These calculated values have been blurred a little, so none is exact

monoclinic ZrO$_2$, scandium on the zirconium site adjacent to a fluorine interstitial
functional: approximate hybrid DFT (HSE06)
remark: Sc_Zr–F_i(0) can rearrange into a lower defect; the host may rearrange around Sc_Zr–F_i(0); Sc_Zr–F_i can rearrange into a lower defect
(0/2-) thermodynamic transition level above the valence band edge: 1.82 eV

beta-Si$_3$N$_4$ [P6$_3$/m, hexagonal], oxygen on the nitrogen site adjacent to a vacancy on the silicon sublattice
functional: approximate hybrid DFT (HSE06)
remark: the host may rearrange around O_N–v_Si(0); the host may rearrange around O_N–v_Si(-1); O_N–v_Si can rearrange into a lower defect
(0/-) thermodynamic transition level above the valence band edge: 1.05 eV

m-HfO$_2$, silicon on the hafnium site adjacent to zirconium on the hafnium site
functional: approximate hybrid DFT (HSE06)
(0/-) thermodynamic transition level above the valence band edge: 4.29 eV

monoclinic ordered Hf$_{0.5}$Zr$_{0.5}$O$_2$ [Pc, monoclinic], nitrogen on the oxygen site adjacent to yttrium on the hafnium site, chemically ordered alloy
functional: approximate hybrid DFT (HSE06)
remark: N_O–Y_Hf(+1) is lower with its parts further apart
(2+/+) thermodynamic transition level above the valence band edge: 1.94 eV

2H-WSe$_2$, oxygen on the selenium site adjacent to rhenium on the tungsten site
functional: approximate hybrid DFT (HSE06)
(+/0) thermodynamic transition level above the valence band edge: 1.24 eV

sphalerite ZnSe, chlorine on the selenium site adjacent to a vacancy on the selenium sublattice
functional: approximate hybrid DFT (HSE06)
remark: the host may rearrange around Cl_Se–v_Se(+1)
(3+/+) thermodynamic transition level above the valence band edge: 0.47 eV

wurtzite GaN, calcium on the gallium site adjacent to a fluorine interstitial
functional: approximate hybrid DFT (HSE06)
remark: Ca_Ga–F_i(0) can rearrange into a lower defect; Ca_Ga–F_i can rearrange into a lower defect
(0/-) thermodynamic transition level above the valence band edge: 0.81 eV

wurtzite ZnO [P63mc], In on Zn's site next to Sn on Zn's site
functional: approximate hybrid DFT (HSE06)
(3+/2+) thermodynamic transition level above the valence band edge: 1.79 eV

zinc-blende GaAs, indium on the gallium site adjacent to a vacancy on the gallium sublattice
functional: approximate hybrid DFT (HSE06)
remark: In_Ga–v_Ga can rearrange into a lower defect
(2-/3-) thermodynamic transition level above the valence band edge: 0.17 eV

CaF2 [Fm-3m], O on F's site next to interstitial H
functional: approximate hybrid DFT (HSE06)
(2+/+) thermodynamic transition level above the valence band edge: 1.36 eV

h-BN [P6$_3$/mmc, hexagonal], aluminum on the boron site adjacent to a boron antisite on the nitrogen site
functional: approximate hybrid DFT (HSE06)
(+/0) thermodynamic transition level above the valence band edge: 1.23 eV

zircon (ZrSiO$_4$), aluminum on the silicon site adjacent to lanthanum on the zirconium site
functional: approximate hybrid DFT (HSE06)
(-/2-) thermodynamic transition level above the valence band edge: 0.5 eV

diamond-cubic Ge, substitutional bismuth impurity adjacent to a single vacancy
functional: approximate hybrid DFT (HSE06)
(2-/3-) thermodynamic transition level above the valence band edge: 0.82 eV

sapphire (Al$_2$O$_3$), yttrium on the aluminum site adjacent to zirconium on the aluminum site
functional: approximate hybrid DFT (HSE06)
remark: some electrons of Y_Al–Zr_Al(-2) may be the host's own
(-/2-) thermodynamic transition level above the valence band edge: 7.94 eV

beta-Ga$_2$O$_3$, calcium on the gallium site adjacent to titanium on the gallium site
functional: approximate hybrid DFT (HSE06)
remark: at or just beyond a band edge in HSE06
(0/-) thermodynamic transition level above the valence band edge: 3.91 eV